VIn9Sn2 (P4/mmm) by ML-r2SCAN meta-GGA -> transport spin polarisation -3 %
Fe3SnSi (R-3m) by ML-r2SCAN meta-GGA -> transport spin polarisation 57 %
EuCa5 (Amm2) by ML-r2SCAN meta-GGA -> transport spin polarisation 2 %
Y2Cu2Ni15 (R-3m) by ML-r2SCAN meta-GGA -> transport spin polarisation 50 %